According to an ML model of a dielectric-dependent hybrid + SOC, a LaYO3/SrZr0.75Hf0.25O3 heterostructure grown on Ba0.5Sr0.5Hf0.25Sn0.75O3(001) (remark: this method failed a lab check) has a conduction band offset ΔEc (positive if lower in LaYO3) of -1.4 eV.